Formula; Functional; Remark; Result
Hg0.1875Zn0.8125S0.8125Te0.1875–AlAs heterointerface, (001) orientation, at the in-plane lattice constant of GaAs; ML-HSE06+SOC; this method failed a lab check; conduction band offset of AlAs with respect to Hg0.1875Zn0.8125S0.8125Te0.1875 0.46 eV
In0.5Ga0.5P–GaP0.5625Sb0.4375 heterointerface, (001) orientation, at the in-plane lattice constant of GaAs; ML-HSE06+SOC; this method failed a lab check; conduction band offset of GaP0.5625Sb0.4375 with respect to In0.5Ga0.5P 0.19 eV
Al0.8125Ga0.1875As–In0.5Ga0.5P heterointerface, (001) orientation, at the in-plane lattice constant of GaAs; ML-HSE06+SOC; this method failed a lab check; conduction band offset of In0.5Ga0.5P with respect to Al0.8125Ga0.1875As -0.05 eV
Si0.8125Ge0.125Sn0.0625–Ge heterointerface, (001) orientation, at the in-plane lattice constant of Ge; ML-HSE06+SOC; this method failed a lab check; conduction band offset of Ge with respect to Si0.8125Ge0.125Sn0.0625 0.53 eV
In0.6875Ga0.3125As/Al0.25Ga0.75P0.0625Sb0.9375 on GaSb(001); ML-HSE06+SOC; this method failed a lab check; conduction band offset of Al0.25Ga0.75P0.0625Sb0.9375 with respect to In0.6875Ga0.3125As 1.04 eV
In0.6875Al0.125Ga0.1875P/Si on Si(001); ML-HSE06+SOC; this method failed a lab check; conduction band offset of Si with respect to In0.6875Al0.125Ga0.1875P -0.29 eV
AlP0.1875Sb0.8125–InP heterointerface, (110) orientation, at the in-plane lattice constant of InP0.5Sb0.5; ML-HSE06+SOC; this method failed a lab check; conduction band offset of InP with respect to AlP0.1875Sb0.8125 -1.03 eV
In0.5625Ga0.4375As/GaP0.3125Sb0.6875 on InP(001); ML-HSE06+SOC; this method failed a lab check; conduction band offset of GaP0.3125Sb0.6875 with respect to In0.5625Ga0.4375As 0.73 eV
ZnSe0.75Te0.25–Si0.84375Ge0.15625 heterointerface, (001) orientation, at the in-plane lattice constant of Si0.75Ge0.25; ML-HSE06+SOC; this method failed a lab check; conduction band offset of Si0.84375Ge0.15625 with respect to ZnSe0.75Te0.25 -0.35 eV
GaAs–Zn0.625Cd0.375Se heterointerface, (001) orientation, at the in-plane lattice constant of In0.35Ga0.65As; ML-HSE06+SOC; this method failed a lab check; conduction band offset of Zn0.625Cd0.375Se with respect to GaAs -0.03 eV
In0.4375Ga0.5625As–In0.25Al0.1875Ga0.5625As heterointerface, (001) orientation, at the in-plane lattice constant of InAs; ML-HSE06+SOC; this method failed a lab check; conduction band offset of In0.25Al0.1875Ga0.5625As with respect to In0.4375Ga0.5625As 0.25 eV
In0.9375Ga0.0625As–Zn0.1875Cd0.8125Se heterointerface, (110) orientation, at the in-plane lattice constant of InAs; ML-HSE06+SOC; this method failed a lab check; conduction band offset of Zn0.1875Cd0.8125Se with respect to In0.9375Ga0.0625As 0.35 eV
In0.1875Ga0.8125As0.0625P0.9375–In0.25Ga0.75Sb heterointerface, (001) orientation, at the in-plane lattice constant of In0.0625Al0.9375As; ML-HSE06+SOC; this method failed a lab check; conduction band offset of In0.25Ga0.75Sb with respect to In0.1875Ga0.8125As0.0625P0.9375 -0.13 eV
Al0.8125Ga0.1875As0.75P0.25–AlAs0.3125P0.6875 heterointerface, (001) orientation, at the in-plane lattice constant of InP; ML-HSE06+SOC; this method failed a lab check; conduction band offset of AlAs0.3125P0.6875 with respect to Al0.8125Ga0.1875As0.75P0.25 -0.20 eV
GaAs–AlAs0.6875Sb0.3125 heterointerface, (001) orientation, at the in-plane lattice constant of In0.5Al0.5As; ML-HSE06+SOC; this method failed a lab check; conduction band offset of AlAs0.6875Sb0.3125 with respect to GaAs 0.51 eV
In0.9375Al0.0625As0.9375Sb0.0625–CdS0.1875Se0.8125 heterointerface, (110) orientation, at the in-plane lattice constant of GaAs0.125Sb0.875; ML-HSE06+SOC; this method failed a lab check; conduction band offset of CdS0.1875Se0.8125 with respect to In0.9375Al0.0625As0.9375Sb0.0625 0.17 eV
Al0.0625Ga0.9375Sb–CdSe heterointerface, (001) orientation, at the in-plane lattice constant of InP; ML-HSE06+SOC; this method failed a lab check; conduction band offset of CdSe with respect to Al0.0625Ga0.9375Sb -0.93 eV
Al0.6875Ga0.3125As0.375Sb0.625/GaSb on GaSb(001); ML-HSE06+SOC; this method failed a lab check; conduction band offset of GaSb with respect to Al0.6875Ga0.3125As0.375Sb0.625 -0.23 eV
CdSe/MgS0.4375Te0.5625 on CdTe(001); ML-HSE06+SOC; this method failed a lab check; conduction band offset of MgS0.4375Te0.5625 with respect to CdSe 1.39 eV
Al0.75Ga0.25Sb/MgSe0.625Te0.375 on GaSb(110); ML-HSE06+SOC; this method failed a lab check; conduction band offset of MgSe0.625Te0.375 with respect to Al0.75Ga0.25Sb -0.21 eV
In0.5Al0.125Ga0.375P/ZnS0.625Te0.375 on GaAs(001); ML-HSE06+SOC; this method failed a lab check; conduction band offset of ZnS0.625Te0.375 with respect to In0.5Al0.125Ga0.375P 0.04 eV
GaN–In0.0625Al0.75Ga0.1875N heterointerface, (0001) orientation, at the in-plane lattice constant of In0.25Ga0.75N; ML-HSE06+SOC; this method failed a lab check; conduction band offset of In0.0625Al0.75Ga0.1875N with respect to GaN 0.67 eV
InAs0.1875P0.8125–GaSb heterointerface, (110) orientation, at the in-plane lattice constant of InP; ML-HSE06+SOC; this method failed a lab check; conduction band offset of GaSb with respect to InAs0.1875P0.8125 0.48 eV
In0.25Al0.0625Ga0.6875N–In0.1875Ga0.8125N heterointerface, (0001) orientation, at the in-plane lattice constant of AlN; ML-HSE06+SOC; this method failed a lab check; conduction band offset of In0.1875Ga0.8125N with respect to In0.25Al0.0625Ga0.6875N 0.07 eV